Machine-learning estimates, not calculations

According to ML-predicted r²SCAN+rVV10, P4/nmm CaHBr(001) on I4/mcm RbN3(112) has a work of separation W_sep of 0.2 J/m^2. According to ML-predicted r²SCAN+rVV10, a Nb2Se3(10-1)/HfGeO4(001) stack (remark: this method failed a lab check: work of separation) has a work of separation W_sep of 0.6 J/m^2. According to ML-predicted r²SCAN+rVV10, a NbP(101)/CaF2(111) stack (remark: this method failed a lab check: work of separation) has a work of separation W_sep of 0.6 J/m^2. At the ML-predicted r²SCAN+rVV10 level, C2/m TaTe2(20-1) on P21/c La2SiO5(10-1) (remark: this method failed a lab check: work of separation) shows a work of separation W_sep of 0.4 J/m^2. According to ML-predicted r²SCAN+rVV10, a LaRh(111)/BaMoO3(100) stack has a work of separation W_sep of 2.7 J/m^2. At the ML-predicted r²SCAN+rVV10 level, Re(0001)/GeO2(0001) (quartz structure) (remark: this method failed a lab check: a work of adhesion's change between two substrates) shows a work of separation W_sep of 0.7 J/m^2. At the ML-predicted r²SCAN+rVV10 level, Pm-3m ZrRh3(110) on F-43m ZnSe(110) (remark: this method failed a lab check: work of separation) shows a work of separation W_sep of 2.3 J/m^2. At the ML-predicted r²SCAN+rVV10 level, a c-BN(100)/PrScO3(101) stack shows a work of separation W_sep of 2.9 J/m^2. At the ML-predicted r²SCAN+rVV10 level, a FePt(100)/Nb3Te(100) stack shows a work of separation W_sep of 4.4 J/m^2. According to ML-predicted r²SCAN+rVV10, an YSb(100)/KLaS2(10-14) stack (remark: this method failed a lab check: work of separation) has a work of separation W_sep of 1 J/m^2. According to ML-predicted r²SCAN+rVV10, an In(110)/InBO3(10-14) stack (remark: this method failed a lab check: work of separation) has a work of separation W_sep of 0.6 J/m^2. At the ML-predicted r²SCAN+rVV10 level, a Nb3B2(111)/PtTe2(0001) stack shows a work of separation W_sep of 2.1 J/m^2. At the ML-predicted r²SCAN+rVV10 level, a TaIr3(100)/Sb2Se3(100) stack (remark: this method failed a lab check: work of separation) shows a work of separation W_sep of 2.9 J/m^2. At the ML-predicted r²SCAN+rVV10 level, a Nb(111)/ZrS2(0001) stack (remark: this method failed a lab check: work of separation) shows a work of separation W_sep of 2.3 J/m^2. According to ML-predicted r²SCAN+rVV10, a Co2FeAl(110)/Dy2O2Te(103) stack (remark: this method failed a lab check: work of separation) has a work of separation W_sep of 1.6 J/m^2. At the ML-predicted r²SCAN+rVV10 level, P63/mmc Be(10-10) on P213 FeSi(100) (remark: this method failed a lab check: work of separation) shows a work of separation W_sep of 3.6 J/m^2.